Estimates for ideal, clean interfaces

## I-42d CaGeN2(001) on Fm-3m CaO(100)
estimated r²SCAN+rVV10 results
interfacial work of separation: 0.8 J m⁻²

## Cr(110)/ZnV2O6(001) stack
estimated r²SCAN+rVV10 results
remark: this method failed a lab check: work of separation
interfacial work of separation: 3.2 J m⁻²

## RuGa2(010)/NdOCl(001) stack
estimated r²SCAN+rVV10 results
interfacial work of separation: 0.3 J m⁻²

## Fm-3m KI(100) on Fm-3m AgCl(100)
estimated r²SCAN+rVV10 results
interfacial work of separation: 0.4 J m⁻²

## Pd2Si(11-21)/HgIn(01-12) stack
estimated r²SCAN+rVV10 results
interfacial work of separation: 1.8 J m⁻²

## Nb2Se(001)/Ir2P(111) stack
estimated r²SCAN+rVV10 results
interfacial work of separation: 2.1 J m⁻²

## V(110) on top of B-terminated NbB2(0001) (aluminium diboride structure)
estimated r²SCAN+rVV10 results
remark: this method has passed no lab check, and failed one on pairs that react
interfacial work of separation: 6 J m⁻²

## Rh(111)/BaSiF6(11-20) stack
estimated r²SCAN+rVV10 results
remark: this method failed a lab check: work of separation
interfacial work of separation: 0.4 J m⁻²

## Cmcm ScGe(010) on R-3m Ti8C5(01-12)
estimated r²SCAN+rVV10 results
interfacial work of separation: 2.2 J m⁻²

## NiAl(110) on MoSi2(101) (molybdenum disilicide structure)
estimated r²SCAN+rVV10 results
remark: this method has passed no lab check, and failed one on pairs that react
interfacial work of separation: 3.6 J m⁻²

## LaRu2(110)/AlP(110) stack
estimated r²SCAN+rVV10 results
remark: this method failed a lab check: work of separation
interfacial work of separation: 2.5 J m⁻²

## LiPb(10-11)/InSe(0001) (P-6m2) stack
estimated r²SCAN+rVV10 results
remark: this method failed a lab check: work of separation
interfacial work of separation: 0.6 J m⁻²

## Fd-3m LiGa(100) on P4/mmm NbRu(101)
estimated r²SCAN+rVV10 results
interfacial work of separation: 2.8 J m⁻²

## Bi(01-12)/Ca3SnO(110) stack
estimated r²SCAN+rVV10 results
remark: this method failed a lab check: work of separation
interfacial work of separation: 1.1 J m⁻²

## R-3 NiTiO3(0001) on Fm-3m Na2Te(111)
estimated r²SCAN+rVV10 results
interfacial work of separation: 1.5 J m⁻²

## SrPd5(0001)/Ca4P2O(001) stack
estimated r²SCAN+rVV10 results
remark: this method failed a lab check: work of separation
interfacial work of separation: 2.4 J m⁻²